Estimated by a model fitted to DFT

Calculations on the Al<sub>Si</sub>–Sr<sub>C</sub> complex in 4H-carborundum in P6<sub>3</sub>mc, #186 with ML-estimated HSE06 yield a binding energy (positive = bound) for Al<sub>Si</sub>′ + Sr<sub>C</sub><sup>••••</sup> -> (Al<sub>Si</sub>–Sr<sub>C</sub>)<sup>•••</sup> of 2.32 eV. With ML-predicted HSE06, we obtain for the N<sub>O</sub>–P<sub>O</sub> complex in alpha-quartz silicon(IV) oxide a binding energy (positive = bound) for N<sub>O</sub><sup>•</sup> + P<sub>O</sub><sup>•</sup> -> (N<sub>O</sub>–P<sub>O</sub>)<sup>••</sup> of 2.79 eV. Calculations on the Fe<sub>Hf</sub>–N<sub>i</sub> complex in monoclinic hafnium(IV) oxide with ML-predicted HSE06 yield a binding energy (positive = bound) for Fermi energy at the conduction band edge of -1.03 eV. Calculations on a pair made of a substitutional antimony dopant and a vanadium interstitial defect in elemental silicon with ML-predicted HSE06 yield a binding energy (positive = bound) for neutral pair from neutral constituents of 0.34 eV. With estimated HSE06, we obtain for Hf on Al's site next to Y on Al's site in alpha-Al2O3 in R-3c a binding energy (positive = bound) for Hf<sub>Al</sub><sup>•</sup> + Y<sub>Al</sub><sup>×</sup> -> (Hf<sub>Al</sub>–Y<sub>Al</sub>)<sup>•</sup> of 0.19 eV. Calculations on the K<sub>Hf</sub>–O<sub>i</sub> complex in ordered Hf<sub>0.5</sub>Zr<sub>0.5</sub>O<sub>2</sub> in Pc, #7 (long-range-ordered alloy) with ML-HSE06 yield a binding energy (positive = bound) for neutral pair from neutral constituents of 1.55 eV. With ML-HSE06, we obtain for Cl on N's site next to F on N's site in wurtzite GaN in P63mc a binding energy (positive = bound) for neutral pair from neutral constituents of 0.82 eV. Calculations on the Mo<sub>Ga</sub>–Cr<sub>i</sub> complex in beta-gallium sesquioxide with ML-predicted HSE06 yield a binding energy (positive = bound) for neutral pair from neutral constituents of 0.54 eV.